Machine-learning estimates, not calculations

## fcc Cu(111)/hexagonal WB2(0001) interface
estimated r2SCAN+rVV10 results
W_sep: 4.2 J m-2

## trigonal La2O3(0001)/trigonal AgScSe2(10-10) interface
estimated r2SCAN+rVV10 results
W_sep: 1.2 J m-2

## fcc Cu(110)/hexagonal MoC(11-20) interface
estimated r2SCAN+rVV10 results
W_sep: 3.3 J m-2

## body-centered cubic W(110)/tetragonal TaMoN(001) interface
estimated r2SCAN+rVV10 results
W_sep: 2.8 J m-2